Surrogate-model predictions

* Ca(111) on SnO(001) (litharge structure): ML-estimated r²SCAN+rVV10 (remark: this method failed a lab check: a work of adhesion's change between two substrates) work of separation 0.61 J/m²
* AgMg (110) bonded to Ti-ended TiB₂ (0001): ML-estimated r²SCAN+rVV10 (remark: this method has passed no lab check, and failed one on pairs that react) work of separation 3.2 J/m²
* P21/m MoTe2(001) on P21/c Ba2TiO4(010): ML-estimated r²SCAN+rVV10 (remark: this method failed a lab check: work of separation) work of separation 0.33 J/m²
* SrSnO₃ (001) grown on WSe₂ (0001): ML-estimated r²SCAN+rVV10 work of separation 0.41 J/m²